Rough figures, taken from calculations and perturbed at random.

Next is YOBr/In2Se3-tet bilayer (remark: this method failed a lab check: barrier for holes), where approximate r2SCAN+rVV10 with HSE06 band edges puts the valence-band offset (In$_{2}$Se$_{3}$-tet minus YOBr) at about 2.4 eV.
For a system consisting of S on O's site next to Sn on Si's site in alpha-quartz SiO2 (P3221), the approximate PBE0 binding energy (isolated defects minus complex) for S$_{\mathrm{O}}^{•}$ + Sn$_{\mathrm{Si}}^{×}$ ⇌ (S$_{\mathrm{O}}$–Sn$_{\mathrm{Si}}$)$^{•}$ is about 0.9 eV.
The approximate DFT-HSE06 number for the binding energy (isolated defects minus complex) for neutral pair from neutral constituents of a nearest-neighbor In$_{\mathrm{Sn}}$–Al$_{\mathrm{Sn}}$ pair in rutile tin dioxide is 0.88 eV.
[approximate DFT-HSE06] The highest transition-state energy among solute hops for diffusion of Ti-site Ga via Ti vacancies in titanium dioxide (TiO$_{2}$) (P4$_{2}$/mnm, rutile, charge state -5) (remark: The guest and the vacancy have formal charges of one sign, so they may repel, and be kept together only by the definition) is about 1.38 eV.
Our approximate HSE06 + spin-orbit coupling estimate of the valence-band offset (CdS$_{0.5}$Se$_{0.5}$ minus AlAs$_{0.1875}$P$_{0.25}$Sb$_{0.5625}$) for CdS0.5Se0.5/AlAs0.1875P0.25Sb0.5625 on InP(110) is -1.17 eV.
In the case of a nearest-neighbor N$_{\mathrm{O}}$–Be$_{\mathrm{Ga}}$ pair in β-gallium oxide (C2/m) (remark: Be_Ga–N_O(+1) is lower with its parts further apart), the binding energy (isolated defects minus complex) for Be$_{\mathrm{Ga}}$′ + N$_{\mathrm{O}}^{••}$ ⇌ (Be$_{\mathrm{Ga}}$–N$_{\mathrm{O}}$)$^{•}$ from approximate DFT-r2SCAN is about 1.41 eV.
The approximate DFT-r2SCAN value of the lowest total energy found for defects 4.61 Å apart minus that of the nearest pair in the -1 charge state for a nearest-neighbor O$_{\mathrm{S}}$–Nb$_{\mathrm{Mo}}$ pair in 2H-molybdenum disulfide (P6$_{3}$/mmc) is 0.25 eV.
The predicted ideal work of separation (unrelaxed) for the Ta$_{2}$Se/monolayer PtS$_{2}$ contact, using approximate r2SCAN+rVV10, is 0.4 J m-2.
